# Neural-network predictions (not calculations)

alumina/AlNb interface by ML-r2SCAN meta-GGA (remark: a learned potential made the glass) => unrelaxed Wad 1.7 J/m2